tetragonal NiReWO6 in P4_2nm
functional: ML-r2SCAN
formation energy: -1.8 eV/atom

monolayer molybdenum disulfide covered by amorphous Al0.9Ta0.1O1.6
functional: ML-r2SCAN with hybrid band edges
remark: a learned potential made the glass; this method failed a lab check
electron barrier: 2.2 eV

Ba3Hf3Pb3SO15 in Pm-3m
functional: ML-r2SCAN
predicted band gap: 2.5 eV

rhombohedral Sr2NbN3 in R3c
functional: ML-r2SCAN
formation energy: -1.3 eV/atom